{"compound": "In2AsP", "space_group": "R3m", "system": "(01-18) surface", "method": "ML-r2SCAN+rVV10", "ionization potential [eV]": 5.2}